Estimates, from a fitted model

# ML-estimated Debye characteristic temperature [K]
Dy0.7Tb0.3 = 173
Bi5Ca5Ga4 = 188
CdNPd3 (Pm-3m, No. 221) = 232
AlB = 745
Co0.43Mo0.57 = 436
ScCdCu4 (F-43m) = 313
Cu8S6Sn = 269
CuRh2 = 408
YGa1.9Al0.1 = 333
NbAlCu2 = 324
LaFePO0.98F0.02 = 362
Sn5Sr = 179
RuSi3Sm = 392
C2Na2S4 (P2_1/c, No. 14) = 246
Nb11Co2Se8 = 280
LiRh3 = 398